Machine-learning estimates, not calculations

We ran ML-r2SCAN+rVV10 on R-3m PtCoO2(0001) on P42/ncm AuBr(001) (remark: this method failed a lab check: work of separation) and found that its interfacial work of separation is 1.24 J/m².
We ran ML-r2SCAN+rVV10 on a Ru(0001)/corundum-type Al2O3(01−12) stack (remark: this method failed a lab check: a work of adhesion's change between two substrates) and found that its interfacial work of separation is 1.68 J/m².
When hexagonal Cr2AlC(0001) on hexagonal WN(10-10) is calculated with ML-r2SCAN+rVV10, the interfacial work of separation is 3.76 J/m².
We ran ML-r2SCAN+rVV10 on a Fe(110)/NiSi(210) stack (remark: this method has passed no lab check, and failed one on pairs that react) and found that its interfacial work of separation is 3.6 J/m².
When cubic TaC(100) on cubic NaF(100) is calculated with ML-r2SCAN+rVV10 (remark: this method failed a lab check: work of separation), the interfacial work of separation is 1.12 J/m².
When cubic YZn(110) on cubic ZrB12(100) is calculated with ML-r2SCAN+rVV10, the interfacial work of separation is 3.68 J/m².
When tetragonal TiAlN2(001) [rock salt (100)] on cubic NaBr(110) is calculated with ML-r2SCAN+rVV10 (remark: this method failed a lab check: work of separation), the interfacial work of separation is 0.56 J/m².
When Pbam Ru5Si3(110) on Fm-3m RbBr(110) is calculated with ML-r2SCAN+rVV10 (remark: this method failed a lab check: work of separation), the interfacial work of separation is 0.69 J/m².
When a Bi(0001)/TaN-terminated Ta2N(10−11) stack is calculated with ML-r2SCAN+rVV10 (remark: this method has passed no lab check, and failed one on pairs that react), the interfacial work of separation is 1.32 J/m².
We ran ML-r2SCAN+rVV10 on orthorhombic AlTaO4(010) on hexagonal LaBr3(11-20) and found that its interfacial work of separation is 0.3 J/m².
When NaCl-type NdTe(100) on rhombohedral Bi(01-15) is calculated with ML-r2SCAN+rVV10, the interfacial work of separation is 0.72 J/m².
When cubic Laves phase MgCu2(111) on rhombohedral Ca2PI(0001) is calculated with ML-r2SCAN+rVV10 (remark: this method failed a lab check: work of separation), the interfacial work of separation is 0.39 J/m².
We ran ML-r2SCAN+rVV10 on monoclinic BaBiO3(10-1) on hexagonal SrAs(10-10) and found that its interfacial work of separation is 1.95 J/m².
When cubic ThN(111) on tetragonal TiGa3(001) is calculated with ML-r2SCAN+rVV10, the interfacial work of separation is 3.17 J/m².
When a Cu(001)/WO3(−101) stack is calculated with ML-r2SCAN+rVV10 (remark: this method failed a lab check: a work of adhesion's change between two substrates), the interfacial work of separation is 0.92 J/m².
When face-centered cubic Pd(110) on hexagonal Sc5Ge3(0001) is calculated with ML-r2SCAN+rVV10, the interfacial work of separation is 4.92 J/m².